Estimated by a model fitted to DFT

Crystal & Space group & Case & Functional & Remark & Result \\
\hline
monoclinic ZrO2 & - & Mg in place of one Zr atom paired with a Cr_i interstitial & ML-HSE06 & - & energy gain upon Mg_Zr(-2) + Cr_i(+3) → Mg_Zr–Cr_i(+1) 2.29 eV \\
wurtzite AlN & - & C_Al substitution paired with a Sc_Al substitution & ML-HSE06 & - & complex binding energy for total charge 0 0.61 eV \\
polar orthorhombic HfO2 & - & nearest-neighbour configuration of an extra Cu atom between lattice sites and substitutional Li on the Hf site & ML-predicted HSE06 & - & stabilization energy of the pair in Li_Hf(0) + Cu_i(+2) → Li_Hf–Cu_i(+2) 1.37 eV \\
beta-Ga2O3 & C2/m & complex of Zr on the Ga sublattice and N at an interstitial site at nearest-neighbour separation & ML-predicted HSE06 & - & binding energy (positive if they attract) (Zr_Ga(+1) + N_i(+2) → Zr_Ga–N_i(+3)) -0.98 eV \\
rock-salt MgO & - & Ti_Mg substitutional defect with one N atom in an interstitial position as its nearest neighbour & ML-estimated HSE06 & shallow levels aren't counted & ε(+1/0) referenced to the valence band edge 3.58 eV \\
4H-SiC & P63mc & vanadium (V, which isn't a vacancy) on Si's site next to interstitial Co & estimated hybrid DFT (HSE06) & shallow levels aren't counted & (-/0) defect level above the top of the valence band 2.85 eV \\
orthorhombic Si2N2O & - & Ru interstitial carrying total charge +2 & ML-r2SCAN & - & long-range migration barrier 0.82 eV \\
bixbyite In2O3 & - & +1 state of the I interstitial & ML-r2SCAN & - & hopping barrier for long-range diffusion 1.19 eV \\
rutile SnO2 & - & As_O-Lu_Sn pair & estimated HSE06 & - & binding energy (Fermi level at the conduction band's bottom) -0.51 eV \\
silicon & - & Ag_Si-In_Si pair & ML-estimated HSE06 & - & binding energy (positive if they attract) (Fermi level at the valence band's top) 1.41 eV \\
alpha-Al2O3 & R-3c & Ba_Al-Mn_Al pair & ML-predicted HSE06 & - & fixed-charge binding energy for Ba_Al(-1) + Mn_Al(+1) → Ba_Al–Mn_Al(0) 1.12 eV \\
beta-Si3N4 & - & complex of O in place of one N atom and interstitial Be & ML-HSE06 & - & charge-neutral pair binding energy 1.27 eV \\
bulk 2H-MoS2 & - & single Re atom replacing Mo with the Li interstitial as its nearest neighbour & ML-predicted HSE06 & shallow levels aren't counted & (+1/0) level measured from the valence band maximum 1.38 eV \\
zinc-blende InP & - & V_P vacancy paired with a F atom at an interstitial site & ML-estimated HSE06 & shallow levels aren't counted & +2/0 thermodynamic level below the CBM 0.92 eV \\
Hf0.5Zr0.5O2 in hafnia's polar orthorhombic form, with Hf and Zr in alternate (001) planes & - & iron replacing a zirconium atom paired with a Sc_Hf substitution & surrogate HSE06 & shallow levels aren't counted & ε(-1/-2) above the valence band maximum 1.36 eV \\
diamond-cubic Ge & - & complex of Ag in place of one Ge atom and a F_i interstitial & surrogate HSE06 & - & fixed-charge binding energy (q = 0) 0.81 eV \\
α-quartz SiO2 & - & complex of lithium in place of one silicon atom and interstitial sodium & surrogate HSE06 & shallow levels aren't counted & -1/-2 level below the conduction band minimum 4.02 eV \\
hexagonal La2O3 & - & single H interstitial next to Zr on the La sublattice & ML-HSE06 & shallow levels aren't counted & -1/-2 level, VBM-referenced 5 eV \\
zinc-blende AlAs & F-43m & Cl_As substitution next to a Fe interstitial & surrogate HSE06 & - & binding energy (positive if they attract) (Cl_As(+2) + Fe_i(0) → Cl_As–Fe_i(+2)) 0.35 eV \\
LaAlO3 & - & +1 state of Au in interstitial configuration, rhombohedral & ML-predicted r2SCAN & - & activation energy for migration 1.13 eV \\
CaF2 & - & S_i, q = +2, fluorite-type & ML-predicted HSE06 & - & migration energy 1.41 eV \\
wurtzite ZnO & - & Cu on Zn's site next to Nb on Zn's site & ML-predicted HSE06 & shallow levels aren't counted & thermodynamic charge transition level (+1/0) from the valence band 2.44 eV \\
crystalline InGaZnO4, with Ga and Zn ordered in rows & - & single Zn atom replacing In directly beside a single B atom replacing In & estimated HSE06 & - & neutral binding energy 0.38 eV \\
antiferrodistortive SrTiO3 & - & first-neighbour pair formed by the Nb_Sr substitutional defect and an extra Ni atom between lattice sites & ML-estimated HSE06 & - & energy released by the reaction Nb_Sr(+1) + Ni_i(+1) → Nb_Sr–Ni_i(+2) 0.39 eV \\